Neural-network predictions for real and hypothetical materials

Calculations on In2SiSe (I-42d, no. 122) with ML-DFT-r2SCAN yield a highest longitudinal-optic (LO) polar mode frequency of 357 cm^-1.
Calculations on Rh2Pt7 (P-31m) with ML-DFT-r2SCAN yield a single-crystal elastic constant C13 of 186 GPa.
Calculations on YHfFe2 (Aea2) with ML-DFT-r2SCAN yield a DOS at EF of 0.75 per eV per atom.
Calculations on the yttrium cobalt iridium germanide YCoIrGe2 (I-4m2, no. 119) with ML-DFT-r2SCAN yield a ρλ along the most favorable axis of 13.5 ×10⁻¹⁶ Ω m².